Neural-network predictions

We ran ML-r2SCAN+rVV10 with HSE06 band edges on TiC(100)/GaSe monolayer (remark: this method failed a lab check) and found that its Φ_Bn is 1.0 eV.
We ran ML-r2SCAN meta-GGA on amorphous Si85Fe15 oxynitride with 44% N (remark: a learned potential made the glass) and found that its dielectric constant κ (static) is 6.8.
We ran an ML model of an optimally tuned hybrid with spin-orbit coupling on monoclinic Lu₂Si₂O₇ (lutetium pyrosilicate) [P2₁/c] and found that its estimated VBM–CBM gap is 8.1 eV.
We ran ML-r2SCAN+rVV10 with HSE06 band edges on a MoC(101̄0) contact on HgCdTe₂(001) [zincblende (100)] (remark: this method failed a lab check) and found that its Φ_Bn is -0.1 eV.
When a (101̄0)-oriented surface of trigonal Ca₉TaCu₈Si₁₂ [P31m] is calculated with ML-r2SCAN meta-GGA, the work function φ is 3.0 eV.
We ran ML-HSEsol on orthorhombic Mg₂BeSeS₂ [Cmc2₁] and found that its ΔH_f is -1.4 eV per atom.
We ran ML-r2SCAN+rVV10 on amorphous Se63Ca21Al16 oxide (remark: a learned potential made the glass) and found that its ΔE_form is -1.8 eV per atom.
When a (201̄)-oriented surface of monoclinic KBN₂H₆ [P2₁] (from the bulk band edges) is calculated with ML-r2SCAN meta-GGA, the E_vac − E_VBM is 5.4 eV.
We ran ML-r2SCAN+rVV10 on LaS(100) on YPtSb(110) (remark: this method failed a lab check) and found that its separation work is 1.4 J/m2.
When a (310)-oriented surface of CsCl-type TaMo is calculated with ML-DFT (PBEsol), the work function φ is 4.0 eV.
We ran ML-r2SCAN meta-GGA on a-W₆₅Ni₁₉Ti₈Mg₈ (remark: a learned potential made the glass) and found that its material density is 14.8 g/cc.
When non-crystalline SiO₂-TiO₂-Al₂O₃-ZrO₂ (molar ratio 42.7:39.3:12.4:5.6) is calculated with ML-r2SCAN+rVV10 (remark: a learned potential made the glass), the ΔE_form is -3.1 eV per atom.